Rough figures, taken from calculations and perturbed at random

[approximate HSE06] polar orthorhombic HfO2, Si-on-Hf substitution as a nearest neighbour of a single C atom replacing O: E_B (neutral) = 2.32 eV